A machine-learned model estimated all of the following values to approximate the stated functional; they are not calculations or measurements. Some random noise has been added.

ML-estimated r2SCAN segregation energy per dopant atom for an interface between amorphous Hf2La2O7 and Si(001) containing a single Zn atom replacing Si (remark: an idealized interface; a learned potential made the glass): about 0.1 eV.
According to ML-estimated r2SCAN, the segregation energy per atom (most stable interface position minus a position inside the semiconductor) for an interstitial Ta atom at the junction of LaRh2 (relaxed from COD 1539384) and Ge(110) (remark: an idealized interface) equals -2.5 eV.
What does ML-estimated HSE06 give for the neutral-state binding energy of Ba on the Zr sublattice directly beside a single N atom replacing O in monoclinic ZrO2? about 1.4 eV.
If you need the relaxed work of separation (impurity left on the energetically preferred surface) for the Li(110)/rock salt-type ZrN(001) interface with Cl at an areal density of 8.6 nm^-2 (remark: this method has passed no lab check, and failed one on pairs that react), ML-estimated r2SCAN+rVV10 gives 1.1 J/m².
Applied to the Hf2Ni/Si(001) interface with the Hf interstitial (remark: an idealized interface), ML-estimated r2SCAN gives the interface segregation energy as -3.04 eV.
For the association energy (energy released on pairing, with all species neutral) for the As monovacancy immediately neighbouring one Nb atom in an interstitial position in zinc-blende AlAs, the ML-estimated HSE06 value is 2.5 eV.
